Approximate values from a learned model for possibly hypothetical materials (not simulated directly):

With ML-r2SCAN, we obtain for a PtSb/3C-SiC(100) Schottky junction an interfacial energy σ of 0.85 J m-2.

With ML-r²SCAN with HSE06 band edges, we obtain for a C vacancy in Si30PdPtC32 (C2/m, No. 12) (at the chemical potential limit most favorable to the defect) (remark: further charges may be stable) a ΔHf (EF = E_VBM + Eg/2) of 2.14 eV.

Calculations on the H impurity in Cu at T = 750 K with ML-r2SCAN yield a Gibbs free energy of grain boundary segregation of -0.20 eV.

With ML-r²SCAN+rVV10 with HSE06 band edges, we obtain for Ba on Cd's site in CdIn4P4Se (R3m) (in the growth that favours it most) (remark: further charges may be stable) a ΔHf (EF = E_VBM + Eg/2) of 1.87 eV.

With ML-r2SCAN, we obtain for La3In4Se (R-3m, No. 166) an enthalpy of formation of -0.99 eV per atom.

Calculations on V4SiC2 (Cmcm) with ML-PBEsol yield an estimated band gap of 0.00 eV.

Calculations on Im-3m Mo(111) on P2/c ScTaO4(010) with ML-r²SCAN+rVV10 with HSE06 band edges (remark: this method failed a lab check) yield an electron injection barrier of 1.23 eV.

With ML-r2SCAN, we obtain for a-Ca26Sb23Te24Se27 (at.%) (remark: a learned potential made the glass) a dielectric constant κ (static) of 25.4.

With ML-HSE06, on the structure from r²SCAN, we obtain for CaSO4 (Pmn21) a high-frequency dielectric constant (HSE06) of 2.53.

Calculations on BiTi2Pb4 (I41/a, No. 88) with ML-r2SCAN yield a G-modulus of 23.0 GPa.

With ML-r²SCAN+U+rVV10, we obtain for NaMn4AgF12 (C2/m) a hole effective mass of 4.6 mₑ.

Calculations on BaInNb2N5 (Pna21, No. 33) with ML-r2SCAN yield a static dielectric constant of 19.2.

Calculations on the (42-1) ZnAlTaO5 surface (Cc, No. 9) with ML-RPBE yield a ΔE_H (RPBE) of 0.35 eV.

Calculations on a LuB2/diamond(111) Schottky junction with ML-r2SCAN yield an interfacial energy σ of 3.26 J m-2.

Calculations on ZnScAlO4 (P2/m, No. 10) with ML-r2SCAN (remark: without LO-TO splitting) yield a maximum zone-center phonon frequency (no LO-TO splitting) of 736 1/cm.

With ML-HSE06, we obtain for Sc2VO4 (P-1, No. 2) an optical dielectric constant of 4.72.

With ML-r2SCAN, we obtain for Ti3TlRuO5 (Pmmm, No. 47) a bulk modulus B0 of 151 GPa.

With ML-r2SCAN, we obtain for Hf3Re in contact with amorphous HfSiO4, with 2 O/nm² at the interface (remark: a learned potential made the glass) a work of adhesion Wad for rigid separation of 2.75 J m-2.

With ML-r2SCAN, we obtain for MnPdGa (P63/mmc, No. 194) a bulk modulus B0 of 130 GPa.

With ML-r²SCAN+rVV10, we obtain for two-layer TiTeS (remark: this method failed a lab check) a W_sep of 0.319 J m-2.

With ML-r²SCAN+rVV10, we obtain for the Y2SiO5(001)/Re(0001) interface (remark: this method failed a lab check) an ideal work of separation of 1.19 J m-2.

With ML-HSE06, we obtain for Na3CePu3S8 (R-3m, No. 166) an estimated band gap of 0.20 eV.

Calculations on Ba6RhZn2 (P21/c, No. 14) with ML-PBEsol + SOC yield a ρ(300 K) of 177 uOhm cm.

Calculations on the (001) Rh2Ir3S8 surface (C2/m, No. 12) with ML-r²SCAN+rVV10 yield an E_vac − EF of 5.54 eV.